Estimates for ideal, clean interfaces

## technetium(0001) grown on zinc cyanamide (110)
estimated r2SCAN+rVV10 results
remark: this method failed a lab check: work of separation
work of separation (WoS): 1.27 J/m²

## silicon ditelluride (0001) grown on MgBe<sub>2</sub>N<sub>2</sub>(0001)
estimated r2SCAN+rVV10 results
remark: this method failed a lab check: work of separation
work of separation (WoS): 0.36 J/m²

## platinum ditelluride (0001) grown on potassium zinc fluoride (100)
estimated r2SCAN+rVV10 results
remark: this method failed a lab check: work of separation
work of separation (WoS): 0.37 J/m²

## silicon(110) grown on zinc tin phosphide (100)
estimated r2SCAN+rVV10 results
work of separation (WoS): 1.61 J/m²

## CoPt(001) grown on Pd<sub>3</sub>Te<sub>2</sub>(110)
estimated r2SCAN+rVV10 results
work of separation (WoS): 2.9 J/m²

## sodium chloride (110) (rock salt structure) covered by ruthenium(0001)
estimated r2SCAN+rVV10 results
remark: this method failed a lab check: a work of adhesion's change between two substrates
interfacial cleavage energy: 0.66 J/m²

## C2/m Ni3Sn4(100) on P-62m Pt2Ge(10-10)
estimated r2SCAN+rVV10 results
work of separation (WoS): 2.93 J/m²

## zirconium monotelluride (11-20) grown on CoPt(100)
estimated r2SCAN+rVV10 results
work of separation (WoS): 3.32 J/m²

## chromium aluminum carbide (0001) grown on bismuth triiodide (01-12)
estimated r2SCAN+rVV10 results
remark: this method failed a lab check: work of separation
work of separation (WoS): 2.05 J/m²

## yttrium oxide (110) grown on lanthanum lutetium oxide (001)
estimated r2SCAN+rVV10 results
work of separation (WoS): 1.49 J/m²

## iridium(111) grown on distrontium silicide (001)
estimated r2SCAN+rVV10 results
remark: this method failed a lab check: work of separation
work of separation (WoS): 2.98 J/m²

## molybdenum monocarbide (10-11) grown on Pd<sub>2</sub>B(101)
estimated r2SCAN+rVV10 results
work of separation (WoS): 3.3 J/m²

## boron arsenide (110) grown on copper indium oxide (11-20)
estimated r2SCAN+rVV10 results
work of separation (WoS): 2.09 J/m²

## potassium antimonide (10-10) grown on t-ZrO<sub>2</sub>(101)
estimated r2SCAN+rVV10 results
work of separation (WoS): 0.44 J/m²

## zirconium disilicide (010) grown on strontium molybdate (112)
estimated r2SCAN+rVV10 results
remark: this method failed a lab check: work of separation
work of separation (WoS): 1.82 J/m²

## I4/mcm Mo5Si3(100) on P-31c Ti3O(10-10)
estimated r2SCAN+rVV10 results
work of separation (WoS): 4.27 J/m²

## Fm-3m PbSe(100) on Fm-3m NaH(100)
estimated r2SCAN+rVV10 results
work of separation (WoS): 0.35 J/m²

## scandium dodecaboride (110) grown on iridium oxide (100)
estimated r2SCAN+rVV10 results
work of separation (WoS): 4.32 J/m²

## molybdenum monocarbide (10-11) grown on Gd<sub>2</sub>BiO<sub>2</sub>(001)
estimated r2SCAN+rVV10 results
work of separation (WoS): 3.04 J/m²

## R-3m KDyS2(10-11) on P63/mmc LiNbO2(0001)
estimated r2SCAN+rVV10 results
work of separation (WoS): 0.87 J/m²

## dinickel silicide (001) grown on SmSI(0001)
estimated r2SCAN+rVV10 results
remark: this method failed a lab check: work of separation
work of separation (WoS): 0.51 J/m²

## HoRh(111) grown on ZrRh<sub>3</sub>(111)
estimated r2SCAN+rVV10 results
work of separation (WoS): 3.6 J/m²

## Pt<sub>5</sub>Se<sub>4</sub>(001) grown on RuGe(110)
estimated r2SCAN+rVV10 results
remark: this method failed a lab check: work of separation
work of separation (WoS): 1.62 J/m²

## P6422 TaSi2(0001) on P63/mmc Er(10-11)
estimated r2SCAN+rVV10 results
work of separation (WoS): 3.35 J/m²

## hexagonal niobium nitride (10-10) grown on CdZnTe<sub>2</sub>(001) [zincblende (100)]
estimated r2SCAN+rVV10 results
remark: this method failed a lab check: work of separation
work of separation (WoS): 0.46 J/m²

## platinum manganese (001) grown on ZrPtGe(001)
estimated r2SCAN+rVV10 results
work of separation (WoS): 3.92 J/m²

## CuPN<sub>2</sub>(101) grown on Ca<sub>4</sub>As<sub>2</sub>O(001)
estimated r2SCAN+rVV10 results
work of separation (WoS): 2.24 J/m²

## Cu<sub>2</sub>SnTe<sub>3</sub>(010) grown on rhodium(100)
estimated r2SCAN+rVV10 results
work of separation (WoS): 2.5 J/m²

## TaRu(101) grown on rubidium sulfide (110)
estimated r2SCAN+rVV10 results
remark: this method failed a lab check: work of separation
work of separation (WoS): 1.17 J/m²

## P4/nmm ZrSiSe(001) on Fm-3m TbN(100)
estimated r2SCAN+rVV10 results
remark: this method failed a lab check: work of separation
work of separation (WoS): 0.76 J/m²

## Nb<sub>5</sub>B<sub>6</sub>(010) grown on aluminum nitride (10-10)
estimated r2SCAN+rVV10 results
remark: this method failed a lab check: work of separation
work of separation (WoS): 2.92 J/m²

## barium metaplumbate (001) grown on nickel ferrite (100) [spinel (110)]
estimated r2SCAN+rVV10 results
work of separation (WoS): 2.64 J/m²